A machine-learned model estimated all of the following values to approximate the stated functional; they are not calculations or measurements. Some random noise has been added.

The entry for the 1NN complex of the Mg-on-Te substitution with an extra Cr atom on the monolayer in single-layer molybdenum ditelluride (remark: all defects neutral) records the ML-estimated hybrid DFT (HSE06) binding energy as 0.6 eV.
What does ML-estimated hybrid DFT (HSE06) give for the binding energy (positive if they attract) (between neutral defects) of a complex of interstitial Ti and interstitial Nb in α-quartz germanium dioxide (P3121, No. 152)? 0.6 eV.
For a system consisting of the interface between silver (111) and yttrium hexaboride (111) containing 4.6 atoms of C per square nanometre (remark: this method has passed no lab check, and failed one on pairs that react), the ML-estimated r2SCAN+rVV10 film-substrate work of separation (including relaxation, with the impurity remaining on the surface where it is more stable) is about 1.6 J/m^2.
The ML-estimated DFT (r2SCAN) interface segregation energy (referenced to the dopant inside the semiconductor, negative if the best interface site attracts it) for an extra Zr atom between lattice sites at the interface of tantalum diboride on silicon (111) (remark: an idealized interface) is about -1.4 eV.
We consider erbium bismuthide (relaxed from COD 1539423) on silicon (111) with a single N interstitial at the interface (remark: an idealized interface), for which the ML-estimated DFT (r2SCAN) interfacial segregation energy is -3.63 eV.
Estimated film-substrate work of separation (including relaxation, with the impurity remaining on the surface where it is more stable) for rutile-structured titanium dioxide (110) covered first with 13.1 O atoms per square nanometre and then with nickel (001) (remark: this method failed a lab check: a work of adhesion's change between two substrates) (ML-estimated r2SCAN+rVV10): 0.7 J/m^2.
The ML-estimated hybrid DFT (HSE06) data give the binding energy (positive if they attract) (between neutral defects) for the fluorine–bromine complex (F_Si–Br_Si) in diamond cubic Si as 2.9 eV.
In the ML-estimated DFT (r2SCAN) description of the tin (100)/cobalt monosilicide (110) boundary decorated with 4.9 atoms of F per square nanometre (remark: not checked against measurements), the relaxed separation work is 0.7 J/m^2.
As for F replacing P neighboring a Ru interstitial in zinc blende GaP, the binding energy (positive if they attract) (between neutral defects) with ML-estimated hybrid DFT (HSE06) comes out at 1.94 eV.
The ML-estimated hybrid DFT (HSE06) value of the binding energy (positive if they attract) (between neutral defects) for interstitial O next to interstitial S in diamond cubic Si (Fd-3m) is about 0.42 eV.
If you need the relaxed interfacial work of separation for the interface between aluminum (001) and rutile-structured titanium dioxide (110) containing 12.5 atoms/nm² of O (remark: this method failed a lab check: a work of adhesion's change between two substrates), ML-estimated r2SCAN+rVV10 gives 2.7 J/m^2.
Result for a complex of fluorine at a substitutional site and an interstitial fluorine atom (F_Si–F_i) in silicon, ML-estimated hybrid DFT (HSE06) level, pairing energy for neutral defects (positive = bound): about 2.7 eV.
In this work, the impurity-modified work of separation for the interface between nickel (111) and α-silicon nitride-structured silicon nitride (0001) containing N at 5.8 atoms per nm² (remark: this method failed its lab check) at the ML-estimated r2SCAN+rVV10 level is 1.7 J/m^2.
Modelling the Be-on-Si substitution at the plane of contact between osmium and silicon (100) (remark: an idealized interface) with ML-estimated DFT (r2SCAN), one finds that the best-site segregation energy is -2.4 eV.
Our ML-estimated hybrid DFT (HSE06) estimate of the binding energy of the complex for neutral defects (> 0 is attractive) for Cl_F-Mg_Ca in cubic CaF2 is about 1.56 eV.
Property: pair binding energy for neutral pair from neutral constituents (positive = bound); system: Hfᵢ–Ptᵢ in germanium; ML-estimated hybrid DFT (HSE06) value: 1.08 eV.
The short answer is that the ML-estimated r2SCAN+rVV10 film-substrate work of separation (including relaxation, with the impurity remaining on the surface where it is more stable) for the gold (111)/Pt-terminated PtCoO2 (0001) junction incorporating Zr at 1/4 monolayer coverage (remark: this method has passed no lab check, and failed one on pairs that react) is 3.1 J/m^2.
Method: ML-estimated r2SCAN+rVV10; property: relaxed film-substrate work of separation; structure: the tungsten (110)-on-magnesium oxide (110) interface carrying 0.91 ML of H (remark: this method failed a lab check: a work of adhesion's change between two substrates); value: about 1.0 J/m^2.
